ML-r²SCAN+U predicts that NbCr3H4O8 in C222 (at 300 K) has a frequency below which phonons contribute 90% of κ_L of 187 cm-1.
ML-DFT (r2SCAN) gives MgFe2F8 in P21/c (at 300 K) a frequency below which phonons contribute 90% of κ_L of 220 cm-1.
ML-r²SCAN+rVV10 predicts that CsNa2Au3As2 in R-3m (at T = 300 K) has a frequency below which phonons contribute 90% of κ_L of 89 cm-1.
ML-DFT (r2SCAN) gives CsFeP2S7 in C2 (at T = 300 K) a frequency below which phonons contribute 90% of κ_L of 209 cm-1.
ML-DFT (r2SCAN) predicts that In2IrO5 in P-1 (at T = 300 K) has a frequency below which phonons contribute 90% of κ_L of 145 cm-1.
ML-DFT (r2SCAN) gives Nd2Se2O in Cmcm (at T = 300 K) a frequency below which phonons contribute 90% of κ_L of 175 cm-1.
ML-r²SCAN+U gives BaSrMn2O5 in P4/mmm (at T = 300 K) a frequency below which phonons contribute 90% of κ_L of 268 cm-1.
ML-r²SCAN+U predicts that FeGaTiO5 in Cmc21 (at 300 K) has a frequency below which phonons contribute 90% of κ_L of 198 cm-1.
ML-r²SCAN+U gives MnAs2O6 in P42/mnm (at 300 K) a frequency below which phonons contribute 90% of κ_L of 256 cm-1.
ML-r²SCAN+rVV10 predicts that Mg2P2Se6 in R-3 (at 300 K) has a frequency below which phonons contribute 90% of κ_L of 92 cm-1.
ML-r²SCAN+U gives CaCu2O5 in Pmmn (at T = 300 K) a frequency below which phonons contribute 90% of κ_L of 200 cm-1.
ML-r²SCAN+U gives GaCoO3 in Pnma (at T = 300 K) a frequency below which phonons contribute 90% of κ_L of 253 cm-1.
ML-DFT (r2SCAN) predicts that AcInTeO6 in C2 (at T = 300 K) has a frequency below which phonons contribute 90% of κ_L of 141 cm-1.
ML-DFT (r2SCAN) gives SrCaAl2Ti2N6 in P1 (at T = 300 K) a frequency below which phonons contribute 90% of κ_L of 289 cm-1.
ML-DFT (r2SCAN) predicts that SrCuSbOSe2 in P21/m (at 300 K) has a frequency below which phonons contribute 90% of κ_L of 146 cm-1.
ML-r²SCAN+U gives ScTa3In2O12 in Cmmm (at T = 300 K) a frequency below which phonons contribute 90% of κ_L of 221 cm-1.
ML-r²SCAN+rVV10 predicts that ZnYScTe4 in P2/m (at T = 300 K) has a frequency below which phonons contribute 90% of κ_L of 86 cm-1.
ML-DFT (r2SCAN) predicts that CaSiN2 in I-42d (at T = 300 K) has a frequency below which phonons contribute 90% of κ_L of 377 cm-1.
ML-r²SCAN+U predicts that ZnFeAs2O7 in R-3c (at T = 300 K) has a frequency below which phonons contribute 90% of κ_L of 227 cm-1.
ML-DFT (r2SCAN) predicts that CuPt3Pb6Se9O27 in P-1 (at T = 300 K) has a frequency below which phonons contribute 90% of κ_L of 162 cm-1.
ML-r²SCAN+rVV10 predicts that K8SnSb4 in Fd-3m (at T = 300 K) has a frequency below which phonons contribute 90% of κ_L of 59.6 cm-1.
ML-DFT (r2SCAN) gives Rb2NaAlH6 in Cmmm (at 300 K) a frequency below which phonons contribute 90% of κ_L of 108 cm-1.
ML-r²SCAN+U predicts that Ni28O15F15 in P1 (at T = 300 K) has a frequency below which phonons contribute 90% of κ_L of 159 cm-1.
ML-DFT (r2SCAN) predicts that Sr3SeO6 in R-3 (at T = 300 K) has a frequency below which phonons contribute 90% of κ_L of 127 cm-1.